# Learned estimates of DFT results for materials that may not exist

Calculations on the Y2Zr7P10(40-1) surface (C2/m) with ML-RPBE yield an energy of adsorption of CO (GGA-RPBE) of -0.64 eV. With ML-BEEF-vdW, on RPBE's structures, we obtain for the Sr3Hf2O7(001) surface (I4/mmm) a BEEF-vdW-computed energy of adsorption for CO of -0.64 eV. Calculations on the NaLi6Cd(102) surface (P4/mmm) with an ML model of the study of adsorption in HSE06+D4 (starting from r²SCAN's structures) yield a hydrogen adsorption energy E_ads at the HSE06-D4 level of -0.66 eV. Calculations on the CdYbGaS4(110) surface (I-4) with an ML model of the study of adsorption in HSE06+D4 (starting from r²SCAN+rVV10's structures) yield a hydrogen adsorption energy E_ads at the HSE06-D4 level of -0.56 eV. With ML-RPBE, we obtain for the (131) surface of ScHf6TaGe16 (Cmm2) a RPBE adsorption energy of H of -0.13 eV. With ML-r2SCAN meta-GGA, we obtain for the YAs2P3(100) surface (P21/m) an energy of hydrogen adsorption with the regularized-restored SCAN (r²SCAN) functional of 0.27 eV. With an ML model of the study of adsorption in HSE06+D4 (starting from r²SCAN's structures), we obtain for the Ba2Bi(0001) surface (P-3m1) a hydrogen adsorption energy E_ads at the HSE06-D4 level of -0.77 eV. With an ML model of the study of adsorption in HSE06+D4 (starting from r²SCAN's structures), we obtain for the MoReOsC(11-20) surface (P3m1) an oxygen adsorption energy E_ads at the HSE06-D4 level of -1.42 eV. Calculations on the KLaAu2Sb2(0001) surface (P-3m1) with ML-r2SCAN meta-GGA yield an energy of hydrogen adsorption with the regularized-restored SCAN (r²SCAN) functional of 0.49 eV. Calculations on the CoCu4Ni3Pd4Pt4(010) surface (Cmmm) with an ML model of the study of adsorption in HSE06+D4 (starting from r²SCAN's structures) yield a CO adsorption energy (HSE06+D4) of -1.72 eV. With ML-RPBE, we obtain for the TiIn(100) surface (C2/m) an energy of adsorption of HCOO (GGA-RPBE) of -2.41 eV. With ML-r2SCAN meta-GGA, we obtain for the Mo4AlZn5(10-110) surface (R-3m) an energy of oxygen adsorption with the regularized-restored SCAN (r²SCAN) functional of -1.66 eV. With ML-RPBE, we obtain for the ordered Si0.25Ge0.75Mo(321) surface (I4/mcm) a RPBE adsorption energy of N of -0.60 eV. Calculations on the (0001) surface of NpMo6Se8 (R-3) with ML-RPBE yield an energy of adsorption of CO (GGA-RPBE) of -1.02 eV. With an ML model of the study of adsorption in HSE06 (starting from r²SCAN's structures), we obtain for the (110) surface of InSnBi (I41md) a H adsorption energy (HSE06) of 0.31 eV. Calculations on the (110) surface of Pt2PdSb (Fm-3m) with an ML model of the study of adsorption in HSE06 (starting from r²SCAN's structures) yield an O adsorption energy (HSE06) of 1.81 eV.